# Surrogate-model predictions for real and hypothetical materials

[ML-HSE06 on a learned potential's paths] (CH6N3)(BF4) [R3m, rhombohedral], C vacancy (V_{C}) diffusion, ion charge: 1, path: the easiest: migration barrier = 1.49 eV
[ML-HSE06 hybrid DFT] Sr3AsN [P6_3/mmc, hexagonal]: electronic permittivity = 7.34
[ML-r2SCAN meta-GGA] Sc2V3CrCoSi3Ru2 [Amm2]: estimated band gap = 0.00 eV
[ML-r2SCAN meta-GGA] Ca5(PO4)3F [P6_3/m, hexagonal]: shear modulus = 44.9 GPa